# A fitted model's guesses (not first-principles results)

Compound & Method & Remark & Electron barrier from the first layer into the second [eV] \\
\hline
InAs/In$_{0.875}$Ga$_{0.125}$As$_{0.3125}$P$_{0.6875}$ heterojunction, pseudomorphic on GaSb(001) & ML-HSE06+SOC & this method failed a lab check & 0.32 \\
Zn$_x$Mg$_{1-x}$Te (x = 0.4375)/CdS$_{1-x}$Te$_x$ (x = 0.6875) heterojunction, pseudomorphic on InAs(001) & ML-HSE06+SOC & this method failed a lab check & -1.18 \\
In$_x$Al$_{1-x}$As (x = 0.5625)/In$_x$Ga$_{1-x}$Sb (x = 0.75) heterojunction, pseudomorphic on GaAs$_{0.4375}$Sb$_{0.5625}$(001) & ML-HSE06+SOC & this method failed a lab check & 0.08 \\
Al$_x$Ga$_{1-x}$P (x = 0.8125)/GaAs$_{1-x}$P$_x$ (x = 0.8125) heterojunction, pseudomorphic on AlAs$_{0.125}$P$_{0.875}$(110) & ML-HSE06+SOC & this method failed a lab check & 0.47 \\
Cd0.25Mg0.75Se0.75Te0.25/InAs0.9375Sb0.0625 on GaSb(110) & ML-HSE06+SOC & this method failed a lab check & -1.07 \\
In$_{0.9375}$Al$_{0.0625}$As$_{0.25}$P$_{0.75}$/In$_x$Al$_{1-x}$Sb (x = 0.0625) heterojunction, pseudomorphic on GaSb(001) & ML-HSE06+SOC & this method failed a lab check & 1.00 \\
Hg0.3125Mg0.6875S/Zn0.1875Mg0.8125S0.5625Se0.4375 on GaAs(001) & ML-HSE06+SOC & this method failed a lab check & 0.97 \\
GaAs/Si$_{1-x}$Ge$_x$ (x = 0.53125) heterojunction, pseudomorphic on GaAs(001) & ML-HSE06+SOC & this method failed a lab check & -0.19 \\
GaAs/In$_{0.125}$Ga$_{0.875}$As$_{0.6875}$Sb$_{0.3125}$ heterojunction, pseudomorphic on GaAs(110) & ML-HSE06+SOC & this method failed a lab check & 0.00 \\
In$_{0.625}$Al$_{0.0625}$Ga$_{0.3125}$As$_{0.625}$P$_{0.375}$/InAs heterojunction, pseudomorphic on InAs(110) & ML-HSE06+SOC & this method failed a lab check & -0.08 \\
Al$_{0.5}$Ga$_{0.5}$As$_{0.3125}$Sb$_{0.6875}$/In$_{0.6875}$Ga$_{0.3125}$As$_{0.375}$P$_{0.625}$ heterojunction, pseudomorphic on InAs(001) & ML-HSE06+SOC & this method failed a lab check & -0.79 \\
InP/InAs$_{1-x}$Sb$_x$ (x = 0.25) heterojunction, pseudomorphic on InAs$_{0.8125}$P$_{0.1875}$(110) & ML-HSE06+SOC & this method failed a lab check & -0.18 \\
GaAs$_{1-x}$Sb$_x$ (x = 0.4375)/InAs$_{1-x}$P$_x$ (x = 0.5625) heterojunction, pseudomorphic on In$_{0.75}$Al$_{0.25}$As(110) & ML-HSE06+SOC & this method failed a lab check & -0.12 \\
In$_{0.125}$Al$_{0.6875}$Ga$_{0.1875}$N/In$_{0.125}$Al$_{0.25}$Ga$_{0.625}$N heterojunction, pseudomorphic on Al$_{0.0625}$Ga$_{0.9375}$N(0001) & ML-HSE06+SOC & this method failed a lab check & -0.49 \\
In$_x$Ga$_{1-x}$As (x = 0.4375)/Al$_{0.875}$Ga$_{0.125}$As$_{0.625}$Sb$_{0.375}$ heterojunction, pseudomorphic on InP(001) & ML-HSE06+SOC & this method failed a lab check & 0.84 \\
In0.4375Ga0.5625P/ZnS on Ge(110) & ML-HSE06+SOC & this method failed a lab check & -0.11 \\
In$_{0.1875}$Ga$_{0.8125}$As$_{0.5625}$P$_{0.4375}$/In$_x$Ga$_{1-x}$P (x = 0.75) heterojunction, pseudomorphic on GaAs(001) & ML-HSE06+SOC & this method failed a lab check & -0.12 \\
Zn$_x$Cd$_{1-x}$Se (x = 0.0625)/CdS$_{1-x}$Te$_x$ (x = 0.375) heterojunction, pseudomorphic on InP(001) & ML-HSE06+SOC & this method failed a lab check & 0.19 \\
Hg$_x$Mg$_{1-x}$S (x = 0.3125)/In$_{0.5625}$Al$_{0.1875}$Ga$_{0.25}$P heterojunction, pseudomorphic on In$_{0.4375}$Ga$_{0.5625}$P(001) & ML-HSE06+SOC & this method failed a lab check & 0.56 \\
In$_x$Al$_{1-x}$P (x = 0.0625)/GaAs$_{1-x}$P$_x$ (x = 0.875) heterojunction, pseudomorphic on GaAs(001) & ML-HSE06+SOC & this method failed a lab check & 0.33 \\
In$_x$Ga$_{1-x}$As (x = 0.125)/Al$_x$Ga$_{1-x}$As (x = 0.125) heterojunction, pseudomorphic on InP(001) & ML-HSE06+SOC & this method failed a lab check & 0.20 \\
In$_{0.1875}$Al$_{0.125}$Ga$_{0.6875}$As/In$_x$Al$_{1-x}$P (x = 0.625) heterojunction, pseudomorphic on GaAs(001) & ML-HSE06+SOC & this method failed a lab check & 0.35 \\
In$_x$Ga$_{1-x}$As (x = 0.5)/In$_{0.625}$Al$_{0.125}$Ga$_{0.25}$As$_{0.0625}$P$_{0.9375}$ heterojunction, pseudomorphic on InP(001) & ML-HSE06+SOC & this method failed a lab check & 0.49 \\
GaAs$_{1-x}$P$_x$ (x = 0.625)/GaAs$_{1-x}$P$_x$ (x = 0.5) heterojunction, pseudomorphic on GaAs(001) & ML-HSE06+SOC & this method failed a lab check & 0.06 \\